Ta2NbGe [P4/mmm]
functional: ML-r²SCAN
reflectance at a wavelength of 650 nm: 57.9 %

Hf9Mg3Zn4Au8 [P63mc]
functional: ML-r²SCAN
energy of the lowest plasmon mode: 13.6 eV

CrGeIrO6 [P42nm]
functional: ML-r²SCAN+U
bulk-to-shear modulus ratio: 1.98

Fe2Nb5Rh [I4/mmm]
functional: ML-r²SCAN
largest principal value of ω_p: 4.40 eV

PbGaF5 [I4/m]
functional: ML-r²SCAN
bulk modulus of elasticity: 57 GPa

NaMg3F7 [C2/c], at 300 K
functional: ML-r²SCAN
median group speed of heat-conducting phonon modes: 3.13 km s⁻¹

Li10PbSn2O10 [C2/m]
functional: ML-r²SCAN
m_e* (DOS): 0.99 m₀

Ba6Pt3Au [P21/m]
functional: ML-r²SCAN
volume per atom: 38.0 Å³/atom

NiBi2ScO6 [R3m]
functional: ML-r²SCAN+U
density of states at the Fermi level: 0.179 per eV per atom

olivine-type lithium lutetium silicate
functional: ML-r²SCAN
upper limit of the phonon spectrum: 1073 1/cm

Li8SrAl4 [I4/mmm]
functional: ML-r²SCAN
density of states at the Fermi level: 0.323 per eV per atom

Pd(111)/Si3N4(10−10) (α-silicon nitride structure)
functional: ML-r²SCAN+rVV10
remark: this method failed a lab check
θ_c: 74 °

Na3Er2IrS6 [P21/m], (100) surface plane
functional: ML-r²SCAN
remark: 4f levels left out
estimated surface band gap: 1.35 eV

HfZrPd2Ag2In2 [P-4m2]
functional: ML-r²SCAN
C33: 149 GPa

ZrNi2 [Fd-3m]
functional: ML-r²SCAN+rVV10
saturation magnetization: 0.067 T

BaRh2Zn3 [P6/mmm]
functional: ML-r²SCAN
v_l: 4.21 km s⁻¹